GaAs/Zn0.4375Mg0.5625S0.1875Se0.8125 heterostructure, pseudomorphic on GaP(110); ML-HSE06 + SOC (remark: this method failed a lab check); electron barrier from the first layer into the second: 0.0 eV
cubic CaO(100)/monoclinic GdNbO4(010) interface; ML-r²SCAN+rVV10 with HSE06 band edges (remark: 4f levels left out); valence offset (film less substrate): 1.6 eV
GaAs0.5625P0.4375/GaAs0.625P0.375 on In0.25Al0.75As(001); ML-HSE06 + SOC (remark: this method failed a lab check); hole barrier from the first layer into the second: 0.0 eV
calcium orthogermanate (Imma, no. 74); ML-r²SCAN; static dielectric constant: 11
GaSiTe3 (P-31m, no. 162), Si(i) diffusion, ion charge: 1, path: the easiest; ML-HSE06 on a learned potential's paths; migration barrier: 0.7 eV
Ca4ZrMn3P4 (R-3m, no. 166); ML-GGA-PBEsol; resistivity at 300 K: 83 μΩ cm
CaMgHfIr2 (I-4m2, no. 119); ML-r²SCAN; estimated band gap: 0.0 eV
Mg2Mn2In (Cmmm, no. 65); ML-r²SCAN; formation energy: 0.0 eV/atom
LiZn3Sc2S6 (P3m1, no. 156); ML-r²SCAN+rVV10; formation energy: -1.5 eV/atom
ZnFeS2 (P4_2/mmc, no. 131); ML-r²SCAN+rVV10; formation energy: -0.7 eV/atom
glassy Se40As25Ge21Te14; ML-r²SCAN+rVV10 (remark: a learned potential made the glass); formation energy: -0.1 eV/atom
ScAu4Ir (P321, no. 150); ML-HSE; estimated band gap: 0.0 eV